Sn2TeSe (R3m)
functional: ML-r2SCAN+rVV10
mean lattice thermal conductivity with one isotope of each element at 300 K by the Boltzmann equation in r2SCAN: 1.19 W/(m K)

amorphous Al48Te35Se17
functional: ML-r2SCAN+rVV10
remark: a learned potential made the glass
density: 4.22 g/cm³

a-CaLaAlOx (Ca:La:Al = 63:22:15)
functional: ML-r2SCAN+rVV10
remark: a learned potential made the glass
density: 3.86 g/cm³

BiO(HCO3) (C2/m, No. 12)
functional: ML-r2SCAN+rVV10
energy of formation: -1.34 eV per atom

a-AlNbHfOx (Al:Nb:Hf = 36:35:29)
functional: ML-r2SCAN+rVV10
remark: a learned potential made the glass
Young's modulus: 118 GPa

GeIr2Pd (Pmc2_1, No. 26)
functional: ML-DFT-r2SCAN
plasma frequency: 3.04 eV

Mg2N3P (Cmc2_1, No. 36), neutral phosphorus vacancy defect, P-rich conditions
functional: ML-DFT-r2SCAN
defect formation energy: 9.23 eV

AgCl6LiZr (P-31c, No. 163)
functional: ML-r2SCAN+rVV10
estimated band gap: 2.55 eV

Br7O4Si9 (P2_1, No. 4), (0 0 1) surface
functional: ML-DFT-r2SCAN
surface energy: 0.04 J/m²

tantalum disilicide (10-10) (P6_422) with a niobium disilicide (10-10) (P6_222) overlayer
functional: ML-r2SCAN+rVV10
remark: this method failed a lab check
work of separation: 4.12 J/m²

BaPdBr4 (I4/mcm), (001) surface, from the bulk band edges
functional: ML-DFT-HSE06
ionization potential: 7.33 eV

MgMo2N6W (R3m, No. 160)
functional: ML-DFT-HSE06
estimated band gap: 1.57 eV

H4Na2O6Te (C2/c, No. 15)
functional: ML-r2SCAN+rVV10
hole mass: 15.8 m_e

a-Ge–Se–S (27 at.% Ge, 32 at.% Se and 41 at.% S)
functional: an ML model of a learned potential
density: 3.02 g/cm³

C2/m CuAl(11-2) on I41/amd TiO2(101)
functional: ML-r2SCAN+rVV10 with HSE06 band edges
remark: this method failed a lab check
electron barrier: 0.12 eV

a-ZrO2/crystalline Mo3TiC4 interface
functional: ML-DFT-r2SCAN
remark: a learned potential made the glass
unrelaxed work of separation: 1.43 J/m²

LiNbO6Te (R3, No. 146), neutral oxygen vacancy defect, O-rich conditions
functional: ML-DFT-r2SCAN
defect formation energy: 2.31 eV

CuF4NO (C2/m, No. 12)
functional: ML-HSEsol
estimated band gap: 3.62 eV

CeZr6Hf16ReO48 (C2/m)
functional: ML-DFT-r2SCAN
energy of formation: -3.66 eV per atom

a-ZrO2/crystalline Ir3Pd interface
functional: ML-DFT-r2SCAN
remark: a learned potential made the glass; this method failed a lab check
effective work function: 5.01 eV

GeMg3Nd6Se14 (P3, No. 143), magnesium–neodymium anti-site defect pair, charge: 0
functional: ML-DFT-r2SCAN
energy to exchange two nearby atoms: 1.47 eV

GeHgMg2S4 (Pc, No. 7)
functional: ML-DFT-r2SCAN
electronic permittivity by r2SCAN: 5.46

Be5Ga2Fe10Pd3 (Pmm2)
functional: ML-DFT-r2SCAN
bulk modulus: 160 GPa

solid solution of cadmium in aluminum at a temperature of 550 K
functional: ML-DFT-r2SCAN
free energy of segregation to grain boundaries: -0.38 eV